Estimates, from a fitted model

For each compound: ML-estimated out-of-plane lattice constant [Å]; ML-estimated elastic modulus E [GPa]; ML-estimated Debye temperature [kelvin]; ML-estimated polycrystalline bulk modulus [gigapascals]; ML-estimated room-temperature thermal conductivity [W/(cm K)]
AsCsMo2O8 (P-3m1) 8.52, 33.5, 221, 22.9, 0.016
Co0.9Ni1.1B (I4/mcm) 4.759, 291, 554, 252, 0.23
Ni0.981Fe0.0048Lu0.0112Co0.004S (R3m) 6.46, 134, 388, 109, 0.09
Fe5Ir19P12 (P-62m) 3.909, 226, 289, 247, 0.09
AuNdSi (P6_3/mmc) 7.98, 118, 259, 101, 0.09
EuRuVO (P4/nmm) 9.09, 141, 294, 117, 0.039
PbSYb (P-6m2) 9.00, 61, 162, 48.8, 0.059
LaOs2Zn10 (I4/mmm) 7.80, 152, 303, 114, 0.09
BaNi2Sb2 (I4/mmm) 11.55, 63, 205, 55, 0.15
Gd0.43La1.57Ni7 (P6_3/mmc) 12.26, 136, 310, 127, 0.16
SrNi0.99Mn0.01F6 (R-3m) 7.41, 67, 326, 58, 0.020
Co2K2Li4O5 (P4_2/mnm) 7.40, 65, 401, 59, 0.021
F6Li2W (P4_22_12) 7.70, 72, 375, 53, 0.028
Cl3CsZn (P6_3/mmc) 7.85, 17.2, 150, 13.7, 0.0060
Co1.89Mn0.11B (I4/mcm) 6.38, 280, 563, 235, 0.17
Ba3Ge4O23Ta6 (P-62m) 9.24, 164, 383, 99, 0.019
Nb2GeAl0.27C0.73 (P63/mmc) 14.80, 256, 432, 183, 0.13